Estimates, from a fitted model

# ML-estimated Debye temperature [K]
Lu₃Sc₄Nb₃O₁₈ is 480
Sn₃Ge₂C₂ is 342
LaRhAl₄Ge₂ is 372
Mg₁.₄Cd₀.₆Ge is 359
TaAl₂RePd₆ is 300
MgAg₀.₈Ho₀.₂ is 260
Zr₀.₈₃Mo₀.₁₇B₂ is 861
EuNi₁.₉₄Ge₀.₀₆P₂ is 289